Calculated results with some random noise added

When a S_O-Sr_Hf pair in monoclinic hafnia is calculated with approximate HSE06, the transition level above valence band (+2/0) is 2.29 eV.

When a Sr_Hf-H_i pair in monoclinic HZO (HfZrO4) (Pc) (ordered alloy structure) is calculated with approximate HSE06 (remark: the host may rearrange around Sr_Hf–H_i(+2); the host may rearrange around Sr_Hf–H_i(+1)), the transition level above valence band (+2/+1) is 0.81 eV.